Output of a DFT surrogate (not first-principles results):

Task: estimate the ML-r²SCAN result for the (010) facet of AgF2Sn2 (No. 59).
Answer: work function 4.1 eV